Estimates, from a fitted model

K2SnAs1.96Sb0.04S6 is characterized by a room-temperature ML-estimated forbidden gap of 1.94 eV.
Thanks — so Nd2ZnSe4 has an ML-estimated band gap of 1.9 electron volts, right?
<!-- Cs1.6Rb0.4ZnGe3Te8 ML-estimated band gap: 1.3 eV -->
Answer: the room-temperature ML-estimated fundamental band gap of Ba3As3BrO10 is 4.53 electronvolts.
Parameter used for Mn0.8Zn0.2S — ML-estimated bandgap: 3.0 eV
props['potassium thiogallate']['ML-estimated band-gap energy'] = '3.6 eV'